# Output of a DFT surrogate for possibly hypothetical materials

With ML-HSE06, we obtain for CaCuNiF6 (P-31c) a sub-gap reflectivity R of 0.0381. Calculations on Ca2(CN2)Br2 (C2/m) with ML-r²SCAN and HSE06 yield a sub-gap reflectivity R of 0.080. Calculations on NaLuN2 (R-3m) with ML-HSE06 yield a sub-gap reflectivity R of 0.150. Calculations on SrNd2O4 (Pnma) with ML-HSE06 yield a sub-gap reflectivity R of 0.107. Calculations on K2UO2(CaO3) (Cmcm) with ML-r²SCAN+U and HSE06 yield a sub-gap reflectivity R of 0.076. With ML-HSE06, we obtain for ZnIn2(AsO4)2(OH)2 (P21/c) a sub-gap reflectivity R of 0.076. Calculations on Ba3Ca2Zn4N6 (C2/c) with ML-r²SCAN yield a sub-gap reflectivity R of 0.204. With ML-r²SCAN, we obtain for RbAuF4 (I4/mcm) a sub-gap reflectivity R of 0.0399. With ML-PBEsol+U, we obtain for SrCrO4 (I41/amd) a sub-gap reflectivity R of 0.087. With ML-r²SCAN+U and HSE06, we obtain for SnPdF6 (R-3) a sub-gap reflectivity R of 0.0488. Calculations on Ca3P6O6N8 (P-3) with ML-HSE06 yield a sub-gap reflectivity R of 0.091. With ML-HSE06, we obtain for Ca2GeSe3S (C2) a sub-gap reflectivity R of 0.158. Calculations on RbCePo2 (P63/mmc) with ML-r²SCAN yield a sub-gap reflectivity R of 0.191. With ML-HSE06, we obtain for ordered Na0.4Li0.6HfCrS4 (Cm) a sub-gap reflectivity R of 0.179. With ML-HSE06, we obtain for Ca4Ga6O12S (I-43m) a sub-gap reflectivity R of 0.0614. Calculations on tysonite LaF3 (P-3c1) with ML-r²SCAN yield a sub-gap reflectivity R of 0.0600.